Estimates, from a fitted model

For each compound: ML-estimated formation enthalpy [eV per atom]; ML-estimated highest phonon frequency [cm⁻¹]; ML-estimated bulk modulus [GPa]
GdV0.05Co0.95O2.968 | -2.63, 673, 179
AgS2Tl | -0.19, 314, 45.5
Fe2Ga4O9 | -2.04, 751, 201
Mg6Sb5 | -0.42, 249, 39.2
ZrSeO | -2.68, 537, 125
Br6HfHg2 | -1.15, 246, 14.2
S3V (R-3, No. 148) | -0.81, 580, 43.6
Fe0.99V0.01Mn0.4Co1.4O4 | -1.59, 663, 184